Estimates for ideal, clean interfaces

V(110) on Ti-ended CaTiO3(010) (orthorhombic perovskite structure) / estimated r2SCAN+rVV10 (remark: this method failed a lab check: a work of adhesion's change between two substrates) / ideal work of separation: 2.82 J m-2
rhombohedral Sb(0001)/post-perovskite CaPtO₃(010) stack / estimated r2SCAN+rVV10 (remark: this method failed a lab check: work of separation) / ideal work of separation: 0.78 J m-2
orthorhombic As₂O₅(100)/cubic SrS(100) stack / estimated r2SCAN+rVV10 / ideal work of separation: 1.44 J m-2
tetragonal PdHg(101)/WC-type ZrTe(112̄0) stack / estimated r2SCAN+rVV10 / ideal work of separation: 1.61 J m-2
hexagonal Mo₂GaC(0001)/cubic NbC(100) stack / estimated r2SCAN+rVV10 / ideal work of separation: 3.94 J m-2
I4/mmm TiAl3(112) on Fm-3m Ag(111) / estimated r2SCAN+rVV10 / ideal work of separation: 2.28 J m-2
hexagonal Ru(0001)/hexagonal CdS(0001)B stack / estimated r2SCAN+rVV10 (remark: this method failed a lab check: work of separation) / ideal work of separation: 2.7 J m-2
cubic HfC(100)/cubic C(100) stack / estimated r2SCAN+rVV10 (remark: this method failed a lab check: work of separation) / ideal work of separation: 2.01 J m-2
rhombohedral Zr₃O(0001)/cubic TiIr₃(111) stack / estimated r2SCAN+rVV10 / ideal work of separation: 5.44 J m-2
hexagonal Ti₂InN(0001)/tetragonal Ta₂Ni(211) stack / estimated r2SCAN+rVV10 / ideal work of separation: 5.08 J m-2
Im-3m Ta(111) on P-4m2 InGaP2(100) [zincblende (110)] / estimated r2SCAN+rVV10 (remark: this method failed a lab check: work of separation) / ideal work of separation: 3.55 J m-2
tetragonal Pd₄Se(100)/hexagonal GaN(112̄0) stack / estimated r2SCAN+rVV10 (remark: this method failed a lab check: work of separation) / ideal work of separation: 2.48 J m-2
tetragonal Ta₅Si₃(110)/half-Heusler ZrCoBi(110) stack / estimated r2SCAN+rVV10 (remark: this method failed a lab check: work of separation) / ideal work of separation: 3.11 J m-2
orthorhombic TaVO₅(100)/trigonal CaMg₂Sb₂(101̄1) stack / estimated r2SCAN+rVV10 / ideal work of separation: 0.5 J m-2
Cc Cu2SiS3(010) on R-3m CdCN2(01-12) / estimated r2SCAN+rVV10 / ideal work of separation: 1.16 J m-2
Pnma ZrPtGe(100) on Fm-3m HfO2(110) / estimated r2SCAN+rVV10 (remark: this method failed a lab check: work of separation) / ideal work of separation: 2.85 J m-2
rhombohedral Pt₃Te₄(0001)/rhombohedral KHoS₂(0001) stack / estimated r2SCAN+rVV10 (remark: this method failed a lab check: work of separation) / ideal work of separation: 0.32 J m-2
tetragonal Ni₂B(101)/B1 NdSb(100) stack / estimated r2SCAN+rVV10 / ideal work of separation: 2.48 J m-2
body-centered cubic W(110)/orthorhombic MgB₄(100) stack / estimated r2SCAN+rVV10 (remark: this method failed a lab check: work of separation) / ideal work of separation: 3.14 J m-2
cubic ZnTe(100)/tetragonal Ba₃In₂O₆(001) stack / estimated r2SCAN+rVV10 / ideal work of separation: 0.91 J m-2
cubic CdS(100)/cubic Mg₂Sn(111) stack / estimated r2SCAN+rVV10 / ideal work of separation: 1.27 J m-2
orthorhombic CaSO₄(001)/monoclinic BiVO₄(110) stack / estimated r2SCAN+rVV10 / ideal work of separation: 0.51 J m-2
tetragonal MoSi₂(110)/hexagonal Cd(0001) stack / estimated r2SCAN+rVV10 / ideal work of separation: 1.59 J m-2
Sr(001) on CaWO4(001) (scheelite structure) / estimated r2SCAN+rVV10 (remark: this method failed a lab check: a work of adhesion's change between two substrates) / ideal work of separation: 0.96 J m-2